ML estimates for materials that may not exist:

ML-r²SCAN+rVV10 with HSE06 band edges gives a H$_{i}$ center in MnTe$_{2}$Zn (R32) (in the growth that favours it most) (remark: further charges may be stable) a formation energy (E$_{F}$ = E$_{g}$/2) of 1.4 eV.
ML-r²SCAN+rVV10 with HSE06 band edges predicts that a V$_{P}$ center in AsK$_{2}$Mg$_{2}$P (P4mm) (in the growth that favours it most) (remark: further charges may be stable) has a formation energy (E$_{F}$ = E$_{g}$/2) of 0.9 eV.
ML-r²SCAN with HSE06 band edges gives a Si$_{Al}$ center in AlInP$_{2}$ (P-4m2) (in the growth that favours it most) (remark: further charges may be stable) a formation energy (E$_{F}$ = E$_{g}$/2) of 0.2 eV.
ML-r²SCAN+rVV10 with HSE06 band edges predicts that Mg on S's site in BiS2 (C2/m) (in the growth that favours it most) (remark: further charges may be stable) has a formation energy (E$_{F}$ = E$_{g}$/2) of 2.2 eV.
ML-r²SCAN with HSE06 band edges predicts that I on Pb's site in PbAgScS3 (Cmcm) (in the growth that favours it most) (remark: further charges may be stable) has a formation energy (E$_{F}$ = E$_{g}$/2) of 1.4 eV.
ML-r²SCAN with HSE06 band edges predicts that P on Ge's site in KNa2LiGe2Si2 (Pnma) (in the growth that favours it most) (remark: further charges may be stable) has a formation energy (E$_{F}$ = E$_{g}$/2) of 0.8 eV.
ML-r²SCAN with HSE06 band edges predicts that a P$_{Si}$ center in CaO$_{6}$Si$_{2}$Zn (C2/c) (in the growth that favours it most) (remark: further charges may be stable) has a formation energy (E$_{F}$ = E$_{g}$/2) of 0.4 eV.
ML-r²SCAN with HSE06 band edges predicts that N on O's site in LiNbO2 (P63/mmc) (in the growth that favours it most) (remark: further charges may be stable) has a formation energy (E$_{F}$ = E$_{g}$/2) of 0.0 eV.
ML-r²SCAN+rVV10 with HSE06 band edges predicts that a V$_{Po}$ center in MgPo$_{4}$Zn$_{3}$ (Pmn2$_{1}$) (in the growth that favours it most) (remark: further charges may be stable) has a formation energy (E$_{F}$ = E$_{g}$/2) of 2.1 eV.
ML-r²SCAN+rVV10 with HSE06 band edges gives a H$_{i}$ center in GeSe$_{3}$Si (P2$_{1}$/c) (in the growth that favours it most) (remark: further charges may be stable) a formation energy (E$_{F}$ = E$_{g}$/2) of 1.4 eV.
ML-r²SCAN with HSE06 band edges gives La on Zr's site in ZrS2 (Fd-3m) (in the growth that favours it most) (remark: further charges may be stable) a formation energy (E$_{F}$ = E$_{g}$/2) of 1.8 eV.
ML-r²SCAN with HSE06 band edges gives a V$_{Mg}$ center in AlCuMg$_{2}$Se$_{4}$ (I-42m) (in the growth that favours it most) (remark: further charges may be stable) a formation energy (E$_{F}$ = E$_{g}$/2) of 0.8 eV.